LuN (100) with a RbH (100) overlayer | ML-r2SCAN+rVV10 with HSE06 band edges | valence band discontinuity ΔE_v (positive if higher in RbH) -2.2 eV
GaAs (110) with a LiH (100) overlayer | ML-r2SCAN+rVV10 with HSE06 band edges | valence band discontinuity ΔE_v (positive if higher in LiH) -1.4 eV
P63mc CdS(10-10) on I4/mmm Sm2O2Te(101), fit 3 | ML-r2SCAN+rVV10 with HSE06 band edges (remark: 4f levels left out) | valence band discontinuity ΔE_v (positive if higher in CdS) -1.4 eV
YOF (0001) with a RbErO2 (10-14) overlayer, lattice match 3 | ML-r2SCAN+rVV10 with HSE06 band edges (remark: 4f levels left out) | valence band discontinuity ΔE_v (positive if higher in RbErO2) 1.6 eV
BaSnO3 (110) with a La3TaO7 (001) overlayer, lattice match 4 | ML-r2SCAN+rVV10 with HSE06 band edges | valence band discontinuity ΔE_v (positive if higher in La3TaO7) 0.9 eV
Gd3NbO7 (010) with a BP (110) overlayer | ML-r2SCAN+rVV10 with HSE06 band edges (remark: 4f levels left out) | valence band discontinuity ΔE_v (positive if higher in BP) 1.6 eV
WSe2 (0001) with an YPO4 (100) overlayer | ML-r2SCAN+rVV10 with HSE06 band edges | valence band discontinuity ΔE_v (positive if higher in YPO4) -3.6 eV
SrTiO3 (100) with a Si3Ge (110) [diamond structure (100)] overlayer | ML-r2SCAN+rVV10 with HSE06 band edges | valence band discontinuity ΔE_v (positive if higher in Si3Ge) 2.7 eV
Fm-3m BaTe(100) on P-43m Cu3NbS4(110) | ML-r2SCAN+rVV10 with HSE06 band edges | valence band discontinuity ΔE_v (positive if higher in BaTe) 0.6 eV
FeAs2 (101) with a ZnSiAs2 (100) overlayer | ML-r2SCAN+rVV10 with HSE06 band edges | valence band discontinuity ΔE_v (positive if higher in ZnSiAs2) 0.0 eV
AlInP2 (112) [zincblende (110)] with a SnSe2 (0001) overlayer | ML-r2SCAN+rVV10 with HSE06 band edges | valence band discontinuity ΔE_v (positive if higher in SnSe2) -0.3 eV
HfS2 (0001) with a NdScO3 (001) overlayer | ML-r2SCAN+rVV10 with HSE06 band edges (remark: 4f levels left out) | valence band discontinuity ΔE_v (positive if higher in NdScO3) 0.1 eV
rhombohedral LaAlO3 (01-12) with a Te (10-10) overlayer | ML-r2SCAN+rVV10 with HSE06 band edges | valence band discontinuity ΔE_v (positive if higher in Te) 2.1 eV
TlSbTe2 (10-14) with a ZrOS (110) overlayer | ML-r2SCAN+rVV10 with HSE06 band edges | valence band discontinuity ΔE_v (positive if higher in ZrOS) -2.3 eV
BaHfN2 (001) with a Cs2TeCl6 (111) overlayer | ML-r2SCAN+rVV10 with HSE06 band edges | valence band discontinuity ΔE_v (positive if higher in Cs2TeCl6) -2.4 eV
Sr2Nb2O7 (010) with a NaInSe2 (10-14) overlayer | ML-r2SCAN+rVV10 with HSE06 band edges | valence band discontinuity ΔE_v (positive if higher in NaInSe2) 2.4 eV